Surrogate-model predictions for real and hypothetical materials:

a-SiO2/a-HfO2 heterostructure with a ternary oxide interlayer of 50 cation% P and 50 cation% Sc by ML-r²SCAN (remark: a learned potential made the glass; this method failed a lab check; the HfO2 is largely crystalline) → threshold shift -0.279 V
Nb4Rh2O15 in C2/c by ML-r2SCANh → formation energy -2.12 eV per atom
interface of Ba0.5Sr0.5HfO3 with Ba0.5Pb0.5HfO3, strained to Ba0.5Ca0.5Hf0.5Ti0.5O3 (001) by an ML model of a dielectric-dependent hybrid with spin–orbit coupling (remark: this method failed a lab check) → electron barrier from the first layer into the second -1.02 eV
BaSrSm2Y2O8 in Fd-3m by ML-PBE0 → static dielectric constant 16.8
Na(111)/CdZnTe2(100) [zincblende (110)] interface, coincidence cell 2 by ML-r2SCAN+rVV10 (remark: this method failed a lab check) → work of separation 0.77 J/m²
Ac2MgSc2Ag2Se8 in P21/c by an ML model of an optimally tuned hybrid → estimated band gap 2.14 eV
Bi2TeS2 in Pnma, (110) surface by ML-r2SCAN+rVV10 → ionization energy 5.42 eV
a-SiO2/a-HfO2 heterostructure with a ternary oxide interlayer of 75 cation% Tl and 25 cation% Nb by ML-r²SCAN (remark: a learned potential made the glass; this method failed a lab check; the HfO2 is largely crystalline) → threshold shift -0.978 V
amorphous Ga24Si7Te50S19 by ML-r2SCAN+D3 (remark: a learned potential made the glass) → estimated gap without tail states 1.24 eV
Ga4Cu8Y in I4/mmm by ML-r²SCAN → mean linear thermal expansion at 300 K 16.7 ppm/K
Sn2TeF2 in R-3m, (0001) surface by ML-r2SCAN+rVV10 → ionization energy 4.60 eV
CaNiTi2O6 in C2/c by ML-r2SCAN+U (remark: without LO-TO splitting) → highest zone-center phonon 827 cm⁻¹
ScLiTeS in P3m1, carriers: electrons by ML-HSE06 with spin-orbit coupling where it matters, over all directions → electron effective mass 0.86 electron masses
KMgAsO4·H2O in Pmn21, (010) surface by ML-r²SCAN → surface energy 0.42 J/m²
GaTa3Ge5 in C2 by ML-r²SCAN → plasma frequency 3.39 eV
VTl2Br5Cl in I4mm by ML-r2SCAN+U+rVV10 → formation energy -0.96 eV per atom